Values estimated by a neural network for real and hypothetical materials (not first-principles results)

When interstitial O in Cd6FeO8 (space group I4/mmm) is calculated with ML-r²SCAN with HSE06 band edges (remark: further charges may be stable), the donor level (+/0) above Ev is 0.71 eV. When Tb on Mg's site in Mg3CdO4 (space group P-43m) is calculated with ML-r²SCAN with HSE06 band edges (remark: further charges may be stable; 4f levels left out), the donor level (+/0) above Ev is 3.45 eV. We ran ML-r²SCAN+rVV10 with HSE06 band edges on F on S's site in Cd4SeS3 (space group R3m) (remark: further charges may be stable) and found that its donor level (+/0) above Ev is 1.67 eV. We ran ML-DD-RSH-CAM on titanium at the boron position (Ti_{B}) in La3BS6 (space group No. 36) (remark: further charges may be stable) and found that its donor level (+/0) above Ev is 1.72 eV. We ran ML-HSE06 on chlorine at the tellurium position (Cl_{Te}) in AlTe2 (space group No. 58) (remark: further charges may be stable) and found that its donor level (+/0) above Ev is 0.49 eV. We ran ML-HSE06 on strontium on the radium site (Sr_{Ra}) in Ra2Sr3Zr8Cd3O24 (space group No. 25) (remark: further charges may be stable) and found that its donor level (+/0) above Ev is 0.49 eV. We ran ML-DD-RSH-CAM on a missing oxygen atom (v_{O}) in RbNaScNbO5 (space group No. 129) (remark: further charges may be stable) and found that its donor level (+/0) above Ev is 5.25 eV. We ran ML-HSE06 on a missing tin atom (v_{Sn}) in Zn2SnSiAs4 (space group No. 82) (remark: further charges may be stable) and found that its donor level (+/0) above Ev is 0.51 eV. When tungsten on the lanthanum site (W_{La}) in lanthanum(III) tungstate (La2W3O12) (space group No. 60) is calculated with ML-HSE06 (remark: further charges may be stable), the donor level (+/0) above Ev is 3.85 eV. When europium at the copper position (Eu_{Cu}) in LaCuTeS (space group No. 14) is calculated with ML-HSE06 (remark: further charges may be stable), the donor level (+/0) above Ev is 0.95 eV. When Ca on Cd's site in Cd4BeSe5 (space group I-4) is calculated with ML-DD-RSH-CAM (remark: further charges may be stable), the donor level (+/0) above Ev is 0.01 eV. We ran ML-DD-RSH-CAM on yttrium at the sodium position (Y_{Na}) in cubic elpasolite Cs2NaGdF6 (remark: further charges may be stable) and found that its donor level (+/0) above Ev is 8.97 eV. We ran ML-DD-RSH-CAM on Ca vacancy in Ca2ZnP2 (space group Cmc21) (remark: further charges may be stable) and found that its donor level (+/0) above Ev is 0.11 eV. When nitrogen at the oxygen position (N_{O}) in HgTa2O6 (space group No. 60) is calculated with ML-HSE06 (remark: further charges may be stable), the donor level (+/0) above Ev is 1.24 eV. We ran ML-r²SCAN with HSE06 band edges on a missing magnesium atom (v_{Mg}) in LaMg3N3 (space group No. 62) (remark: further charges may be stable) and found that its donor level (+/0) above Ev is 0.56 eV. When rhodium at the magnesium position (Rh_{Mg}) in rubidium magnesium fluoride (RbMgF3) (space group No. 194) is calculated with ML-HSE06 (remark: further charges may be stable), the donor level (+/0) above Ev is 3.67 eV. When nitrogen at the sulfur position (N_{S}) in Ca3B2S6 (space group No. 15) is calculated with ML-HSE06 (remark: further charges may be stable), the donor level (+/0) above Ev is 0.82 eV. We ran ML-r²SCAN with HSE06 band edges on hydrogen at the oxygen position (H_{O}) in silver chromite (AgCrO2) (space group No. 33) (remark: further charges may be stable) and found that its donor level (+/0) above Ev is 1.34 eV. When Si on Al's site in GaAl2N3 (space group Cm) is calculated with ML-DD-RSH-CAM (remark: further charges may be stable), the donor level (+/0) above Ev is 5.42 eV. We ran ML-r²SCAN with HSE06 band edges on tellurium at the antimony position (Te_{Sb}) in lithium orthoantimonate (Li3SbO4) (space group No. 13) (remark: further charges may be stable) and found that its donor level (+/0) above Ev is 3.89 eV. We ran ML-HSE06 on sulfur at the nitrogen position (S_{N}) in SrMg2N2 (space group No. 164) (remark: further charges may be stable) and found that its donor level (+/0) above Ev is 2.97 eV. We ran ML-DD-RSH-CAM on arsenic on the aluminum site (As_{Al}) in aluminum arsenide (AlAs) (space group No. 186) (remark: further charges may be stable) and found that its donor level (+/0) above Ev is 1.14 eV. When antimony at the germanium position (Sb_{Ge}) in germanium disulfide (GeS2) (space group No. 142) is calculated with ML-r²SCAN+rVV10 with HSE06 band edges (remark: further charges may be stable), the donor level (+/0) above Ev is 1.74 eV. We ran ML-r²SCAN with HSE06 band edges on fluorine at the oxygen position (F_{O}) in TiSn7O16 (space group No. 71) (remark: further charges may be stable) and found that its donor level (+/0) above Ev is 2.94 eV.